Output of a DFT surrogate for known or invented materials (not simulated directly).

nitrogen in titanium at 900 K | ML-r²SCAN | free energy of segregation to grain boundaries: 0.0 eV